Surrogate-model predictions

When strontium at the carbon position paired with fluorine at the carbon position in 4H-silicon carbide is calculated with ML-estimated HSE06, the association energy for F$_\text{C}^{•}$ + Sr$_\text{C}$′′ → (F$_\text{C}$-Sr$_\text{C}$)′ (isolated defects minus complex) is 2.78 eV.
We ran ML-HSE06 on interstitial lithium paired with chlorine at the sulfur position in 2H-tungsten disulfide and found that its association energy for neutral defects (isolated defects minus complex) is 0.07 eV.
When Hf on Mg's site next to Li on Mg's site in MgO (space group Fm-3m) is calculated with surrogate HSE06, the association energy for Hf$_\text{Mg}^{×}$ + Li$_\text{Mg}$′ → (Hf$_\text{Mg}$-Li$_\text{Mg}$)′ (isolated defects minus complex) is 0.22 eV.
We ran surrogate HSE06 on interstitial copper paired with interstitial cobalt in diamond cubic silicon (space group Fd-3m) (remark: shallow levels aren't counted) and found that its (+/0) donor level above the valence band is 0.74 eV.
When interstitial chromium paired with titanium at the aluminum position in wurtzite aluminum nitride (space group P6$_{3}$mc) is calculated with surrogate HSE06, the association energy for Ti$_\text{Al}^{•}$ + Cr$_\text{i}^{•}$ → (Ti$_\text{Al}$-Cr$_\text{i}$)$^{••}$ (isolated defects minus complex) is -0.25 eV.
We ran ML-HSE06 on Re on Zr's site next to interstitial H in HfZrO4 (space group Pc) (an ordered alloy) and found that its association energy for Re$_\text{Zr}$′′′′ + H$_\text{i}$′ → (Re$_\text{Zr}$-H$_\text{i}$)′′′′′ (isolated defects minus complex) is -0.08 eV.
When interstitial hydrogen paired with silver at the hafnium position in monoclinic hafnia (space group P2$_{1}$/c) is calculated with estimated HSE06 (remark: shallow levels aren't counted), the (2-/4-) transition level above the valence band is 4.89 eV.
When phosphorus at the oxygen position paired with germanium at the tin position in rutile tin dioxide (space group P4$_{2}$/mnm) is calculated with surrogate HSE06 (remark: shallow levels aren't counted), the (0/-) acceptor level above the valence band is 2.5 eV.
We ran estimated HSE06 on carbon at the zirconium position paired with aluminum at the zirconium position in monoclinic zirconium dioxide (space group P2$_{1}$/c) and found that its association energy for E$_{F}$ = E$_{v}$ + E$_{g}$/2 (isolated defects minus complex) is 0.72 eV.
We ran surrogate HSE06 on interstitial iron paired with indium at the zinc position in zinc-blende ZnSe and found that its association energy for In$_\text{Zn}^{•}$ + Fe$_\text{i}^{••}$ → (In$_\text{Zn}$-Fe$_\text{i}$)$^{•••}$ (isolated defects minus complex) is -0.81 eV.
We ran estimated HSE06 on strontium at the aluminum position paired with carbon at the oxygen position in θ-aluminum oxide and found that its association energy for C$_\text{O}$′′ + Sr$_\text{Al}$′ → (C$_\text{O}$-Sr$_\text{Al}$)′′′ (isolated defects minus complex) is -0.94 eV.
When a silicon monovacancy paired with an oxygen monovacancy in hafnon (hafnium silicate) is calculated with estimated HSE06 (remark: shallow levels aren't counted), the (+/0) donor level above the valence band is 2.5 eV.
We ran estimated HSE06 on Hf on Ga's site next to interstitial H in wurtzite GaN (space group P63mc) and found that its association energy for neutral defects (isolated defects minus complex) is 1.92 eV.
We ran ML-estimated HSE06 on interstitial hydrogen paired with a nitrogen monovacancy in sinoite (disilicon dinitride oxide) (remark: shallow levels aren't counted) and found that its (0/2-) transition level above the valence band is 5.37 eV.
When calcium at the silicon position paired with aluminum at the zirconium position in zircon-type ZrSiO$_{4}$ is calculated with estimated HSE06 (remark: shallow levels aren't counted), the (2+/+) double donor level above the valence band is 0.09 eV.
When molybdenum at the indium position paired with lithium at the indium position in zinc-blende indium phosphide is calculated with estimated HSE06 (remark: shallow levels aren't counted), the (0/-) acceptor level above the valence band is 1.01 eV.